Estimated by a model fitted to DFT

- wurtzite GaN in P63mc, Ge on Ga's site next to Y on Ga's site: surrogate HSE06 hybrid DFT pair binding energy for neutral pair from neutral constituents (> 0 is attractive) 0.06 eV
- molybdenite (MoS2) in P6_3/mmc, hexagonal, complex of a substitutional germanium impurity at the molybdenum site and a substitutional tin impurity at the molybdenum site: ML-predicted HSE06 hybrid DFT pair binding energy for neutral pair from neutral constituents (> 0 is attractive) 0.05 eV
- alpha-quartz SiO2 in P3_221, trigonal, complex of a substitutional arsenic impurity at the silicon site and a chromium interstitial: ML-estimated HSE06 hybrid DFT pair binding energy for (As_Si-Cr_i)³⁺ from As_Si⁺ + Cr_i²⁺ (> 0 is attractive) -2.12 eV
- zinc-blende BN, complex of a substitutional lutetium impurity at the boron site and a vanadium interstitial: estimated HSE06 hybrid DFT (remark: shallow levels aren't counted) transition level ε(2+/+) measured from the VBM 2.93 eV
- ordered zinc-blende SiGe, chromium diffusing interstitially, charge state +2: ML-estimated r2SCAN meta-GGA migration barrier 0.76 eV
- m-ZrO2, complex of a substitutional hafnium impurity at the zirconium site and a chromium interstitial: ML-predicted HSE06 hybrid DFT pair binding energy for neutral pair from neutral constituents (> 0 is attractive) 0.06 eV
- zircon-type HfSiO4, platinum diffusing interstitially, charge state +1: ML-predicted HSE06 hybrid DFT migration barrier 0.65 eV
- c-Si, complex of substitutional antimony and a sodium interstitial: ML-HSE06 hybrid DFT pair binding energy for p-type limit, E_F = E_v (> 0 is attractive) -0.39 eV
- polar orthorhombic HfO2 in Pca2_1, orthorhombic, complex of a substitutional scandium impurity at the hafnium site and a substitutional tungsten impurity at the hafnium site: ML-HSE06 hybrid DFT pair binding energy for (Sc_Hf-W_Hf)⁰ from Sc_Hf⁻ + W_Hf⁺ (> 0 is attractive) 0.28 eV
- sapphire (Al2O3), complex of a substitutional chlorine impurity at the oxygen site and a cobalt interstitial: surrogate HSE06 hybrid DFT pair binding energy for (Cl_O-Co_i)²⁻ from Cl_O⁻ + Co_i⁻ (> 0 is attractive) 0.87 eV
- SnO2 in P42/mnm, Y migration by the vacancy mechanism, rutile, on Sn's site, paired with a vacancy of Sn, charge -5: ML-estimated r2SCAN meta-GGA migration barrier 2.74 eV
- C in Fd-3m, cubic, complex of substitutional silver and substitutional chlorine: surrogate HSE06 hybrid DFT (remark: shallow levels aren't counted) transition level ε(2+/+) measured from the VBM 1.28 eV
- ZB GaAs, complex of a substitutional boron impurity at the gallium site and a substitutional lanthanum impurity at the gallium site: surrogate HSE06 hybrid DFT pair binding energy for neutral pair from neutral constituents (> 0 is attractive) 0.28 eV
- 3C-SiC in F-43m, Bi on C's site next to a vacancy of C: ML-predicted HSE06 hybrid DFT pair binding energy for (Bi_C-Vac_C)²⁺ from Bi_C⁺ + Vac_C⁺ (> 0 is attractive) 1.61 eV
- zinc-blende InP in F-43m, cubic, complex of a substitutional nitrogen impurity at the phosphorus site and a phosphorus vacancy defect: ML-HSE06 hybrid DFT pair binding energy for p-type limit, E_F = E_v (> 0 is attractive) 0.13 eV
- zinc-blende GaP, nitrogen diffusing interstitially, charge state -1: ML-estimated r2SCAN meta-GGA migration barrier 1.52 eV
- rutile TiO2 in P4_2/mnm, tetragonal, complex of a substitutional aluminum impurity at the titanium site and a substitutional calcium impurity at the titanium site: ML-predicted HSE06 hybrid DFT pair binding energy for E_F = E_v + E_g/2 (> 0 is attractive) -0.04 eV
- B4 ZnO, complex of a substitutional sodium impurity at the zinc site and a carbon interstitial: ML-predicted HSE06 hybrid DFT pair binding energy for neutral pair from neutral constituents (> 0 is attractive) 2.74 eV
- 2H-AlN, complex of a chlorine interstitial and a lithium interstitial: ML-predicted HSE06 hybrid DFT (remark: shallow levels aren't counted) transition level ε(2+/+) measured from the VBM 2.58 eV
- β-Ga2O3 in C2/m, monoclinic, complex of a cobalt interstitial and a cobalt interstitial: ML-predicted HSE06 hybrid DFT pair binding energy for (Co_i-Co_i)³⁺ from Co_i⁺ + Co_i²⁺ (> 0 is attractive) -0.69 eV
- bixbyite In2O3 in Ia-3, cubic, complex of a substitutional beryllium impurity at the indium site and a substitutional strontium impurity at the indium site: estimated HSE06 hybrid DFT pair binding energy for neutral pair from neutral constituents (> 0 is attractive) 1.58 eV
- rutile GeO2, diffusion of the Ga_Ge-Vac_Ge complex, charge state -5: ML-estimated r2SCAN meta-GGA migration barrier 2.53 eV
- Ga1 In1 O4 Zn1 in P2/m, monoclinic, complex of a substitutional beryllium impurity at the indium site and a substitutional fluorine impurity at the oxygen site, an ordered alloy: ML-estimated HSE06 hybrid DFT (remark: shallow levels aren't counted) transition level ε(2+/+) measured down from the CBM 2.91 eV
- beta-Si3N4, complex of a substitutional sulfur impurity at the nitrogen site and a carbon interstitial: ML-estimated HSE06 hybrid DFT pair binding energy for (S_N-C_i)³⁻ from S_N⁻ + C_i²⁻ (> 0 is attractive) 0.53 eV
- sphalerite (ZnS), complex of a substitutional selenium impurity at the sulfur site and an oxygen interstitial: surrogate HSE06 hybrid DFT pair binding energy for p-type limit, E_F = E_v (> 0 is attractive) 0.07 eV
- Hf1 O4 Zr1 in Pc, monoclinic, complex of a substitutional nitrogen impurity at the oxygen site and a substitutional tantalum impurity at the zirconium site, an ordered alloy: surrogate HSE06 hybrid DFT (remark: shallow levels aren't counted) transition level ε(4+/3+) measured from the VBM 1.51 eV
- tetragonal SnO, hydrogen diffusing interstitially, charge state -1: ML-predicted HSE06 hybrid DFT migration barrier 0.53 eV
- wurtzite BeO, complex of a substitutional lithium impurity at the beryllium site and a substitutional strontium impurity at the beryllium site: ML-estimated HSE06 hybrid DFT pair binding energy for p-type limit, E_F = E_v (> 0 is attractive) 0.72 eV
- CaF2 in Fm-3m, C on F's site next to a vacancy of F: ML-predicted HSE06 hybrid DFT (remark: shallow levels aren't counted) transition level ε(−/2−) measured from the VBM 9.1 eV
- rhombohedral LaAlO3, complex of a substitutional arsenic impurity at the lanthanum site and a substitutional magnesium impurity at the lanthanum site: ML-HSE06 hybrid DFT pair binding energy for n-type limit, E_F = E_c (> 0 is attractive) -0.14 eV
- cubic Sc2O3 in Ia-3, C on Sc's site next to Fe on Sc's site: ML-HSE06 hybrid DFT pair binding energy for (C_Sc-Fe_Sc)³⁺ from C_Sc²⁺ + Fe_Sc⁺ (> 0 is attractive) 0.38 eV
- rock-salt MgO, complex of a substitutional lutetium impurity at the magnesium site and a magnesium vacancy defect: surrogate HSE06 hybrid DFT pair binding energy for (Lu_Mg-Vac_Mg)⁻ from Lu_Mg⁺ + Vac_Mg²⁻ (> 0 is attractive) 1.1 eV